Compound	Symmetry	System	Method	Remark	Result
Sc3In contact to GaN (10-10)	-	-	ML-r2SCAN meta-GGA	-	interface energy -2.7 J/m²
BaZnCl4	Pnna	-	ML-r2SCAN and r2SCAN+rVV10	-	electronic permittivity 2.9
VS (vanadium monosulfide)	I4_1md	(103)-oriented surface	ML-r2SCAN+rVV10	-	surface energy 1.4 J/m2
Sr5Pd2In	I4/mcm	-	ML-r2SCAN meta-GGA	-	formation energy -0.5 eV/atom
Li2O2Ge	R-3m	(01-12)-oriented surface	ML-r2SCAN meta-GGA	-	adsorption energy of H by r2SCAN 0.5 eV
interface of AlAs0.25Sb0.75 with In0.5625Al0.4375As0.75Sb0.25 on a (001) InP substrate	-	-	ML-HSE06 + SOC	this method failed a lab check	hole barrier from the first layer into the second 0.1 eV
Ra5Ti2N6	P-1	-	ML-r2SCAN meta-GGA	-	electronic permittivity 6.5
Zr7Ni4As7	R3	-	ML-HSE06 hybrid DFT	-	predicted band gap 0.0 eV